Estimates for ideal, clean interfaces

Q: What does estimated r2SCAN+rVV10 give for a MnSb(10-10) (P63/mmc)/Cu2ZnSiTe4(001) (I-42m) junction (remark: this method failed a lab check: work of separation)?
A: The work of separation per unit area is 0.66 J m⁻².

Task: estimate the estimated r2SCAN+rVV10 result for a ZrB2(0001) (P6/mmm)/CsPbBr3(010) (Pnma) junction (remark: this method failed a lab check: work of separation).
Answer: work of separation per unit area 1.99 J m⁻²

Q: What does estimated r2SCAN+rVV10 give for a MoP2(111) (Cmc21)/Rb2PtCl6(110) (Fm-3m) junction (remark: this method failed a lab check: work of separation)?
A: The work of separation per unit area is 0.41 J m⁻².

Task: estimate the estimated r2SCAN+rVV10 result for a Co2B(101) (I4/mcm)/Cu3Ge(001) (Pmmn) junction.
Answer: work of separation per unit area 3.16 J m⁻²

Q: What does estimated r2SCAN+rVV10 give for Fm-3m TbAs(100) on P-3m1 CaMg2N2(0001) (remark: this method failed a lab check: work of separation)?
A: The work of separation per unit area is 0.86 J m⁻².

Q: What does estimated r2SCAN+rVV10 give for a ScAl3(110) (Pm-3m)/Ru5Si3(110) (Pbam) junction?
A: The work of separation per unit area is 4.3 J m⁻².

Task: estimate the estimated r2SCAN+rVV10 result for a CaZnF4(001) (I41/a)/Zn3Mo2O9(001) (P21/m) junction.
Answer: work of separation per unit area 0.91 J m⁻²

Q: What does estimated r2SCAN+rVV10 give for a BaMoO3(100) (Pm-3m)/CdSnP2(100) (I-42d) junction (remark: this method failed a lab check: work of separation)?
A: The work of separation per unit area is 1.23 J m⁻².

Q: What does estimated r2SCAN+rVV10 give for F-43m AlSb(100) on Fm-3m NaF(100)?
A: The work of separation per unit area is 0.48 J m⁻².

Task: estimate the estimated r2SCAN+rVV10 result for Pm-3m TmAu(110) on R32 Ni3S2(01-12).
Answer: work of separation per unit area 2.9 J m⁻²

Q: What does estimated r2SCAN+rVV10 give for an Au(110) (Fm-3m)/ZrGeO4(001) (I41/a) junction (remark: this method failed a lab check: work of separation)?
A: The work of separation per unit area is 0.76 J m⁻².

Q: What does estimated r2SCAN+rVV10 give for an In(001) (I4/mmm)/Bi2S3(100) (Pnma) junction (remark: this method failed a lab check: work of separation)?
A: The work of separation per unit area is 0.47 J m⁻².

Task: estimate the estimated r2SCAN+rVV10 result for a Pt(001) coating on VSi2(11−21) (remark: this method has passed no lab check, and failed one on pairs that react).
Answer: interface separation energy 4.82 J m⁻²

Task: estimate the estimated r2SCAN+rVV10 result for a TaB2(0001) (P6/mmm)/LaGaO3(100) (Pnma) junction (remark: this method failed a lab check: work of separation).
Answer: work of separation per unit area 2.92 J m⁻²

Task: estimate the estimated r2SCAN+rVV10 result for a MgB7(010) (Imma)/ScAlN2(010) (Pmc21) [wurtzite (10-10)] junction.
Answer: work of separation per unit area 2.46 J m⁻²

Task: estimate the estimated r2SCAN+rVV10 result for a Hf(10-11) (P63/mmc)/K3Sb(10-10) (P63/mmc) junction (remark: this method failed a lab check: work of separation).
Answer: work of separation per unit area 0.92 J m⁻²

Task: estimate the estimated r2SCAN+rVV10 result for a V3Ge(111) (Pm-3n)/K3P(10-10) (P63/mmc) junction (remark: this method failed a lab check: work of separation).
Answer: work of separation per unit area 0.96 J m⁻²

Task: estimate the estimated r2SCAN+rVV10 result for an AlGaAs2(100) (P-4m2) [zincblende (110)]/MgSe(100) (Fm-3m) junction.
Answer: work of separation per unit area 0.71 J m⁻²

Q: What does estimated r2SCAN+rVV10 give for an AgInSe2(110) (I-42d)/TiNiSn(110) (F-43m) junction?
A: The work of separation per unit area is 2.01 J m⁻².

Q: What does estimated r2SCAN+rVV10 give for an Al(100) (Fm-3m)/Ag2BaSnS4(100) (I222) junction (remark: this method failed a lab check: work of separation)?
A: The work of separation per unit area is 0.91 J m⁻².

Task: estimate the estimated r2SCAN+rVV10 result for a TaP(103) (I41md)/PdGa(110) (P213) junction.
Answer: work of separation per unit area 2.27 J m⁻²

Q: What does estimated r2SCAN+rVV10 give for Fd-3m Mg2GeO4(111) on P3121 BaZnO2(0001)?
A: The work of separation per unit area is 2.09 J m⁻².

Q: What does estimated r2SCAN+rVV10 give for a Sm2O2S(0001) (P-3m1)/RuSi(100) (P213) junction?
A: The work of separation per unit area is 1.67 J m⁻².

Q: What does estimated r2SCAN+rVV10 give for P4/mmm BaNb4O6(100) on Fm-3m Ir(100)?
A: The work of separation per unit area is 4.47 J m⁻².

Task: estimate the estimated r2SCAN+rVV10 result for an Al2O3(0001) (R-3c)/Sr4P2O(101) (I4/mmm) junction.
Answer: work of separation per unit area 2.13 J m⁻²

Q: What does estimated r2SCAN+rVV10 give for a MnIr(101) (P4/mmm)/PbTiO3(100) (Pm-3m) junction (remark: this method failed a lab check: work of separation)?
A: The work of separation per unit area is 1.92 J m⁻².

Task: estimate the estimated r2SCAN+rVV10 result for a Ti5Se4(110) (I4/m)/Co2AlSi2(11-20) (P-3m1) junction.
Answer: work of separation per unit area 1.5 J m⁻²

Q: What does estimated r2SCAN+rVV10 give for Mg(0001) on Hf-ended HfB2(0001) (aluminium diboride structure) (remark: this method has passed no lab check, and failed one on pairs that react)?
A: The interface separation energy is 2.63 J m⁻².

Q: What does estimated r2SCAN+rVV10 give for an Ag(100) (Fm-3m)/NbO(110) (Pm-3m) junction?
A: The work of separation per unit area is 1.4 J m⁻².

Task: estimate the estimated r2SCAN+rVV10 result for a Ru(10-10) (P63/mmc)/La2O2Te(101) (I4/mmm) junction (remark: this method failed a lab check: work of separation).
Answer: work of separation per unit area 1.34 J m⁻²

Q: What does estimated r2SCAN+rVV10 give for Pm-3m ZrRh3(111) on Cmcm NiB(010)?
A: The work of separation per unit area is 3.76 J m⁻².

Task: estimate the estimated r2SCAN+rVV10 result for a TaN(10-11) (P-6m2)/BaTiO3(010) (Amm2) junction (remark: this method failed a lab check: work of separation).
Answer: work of separation per unit area 2.9 J m⁻²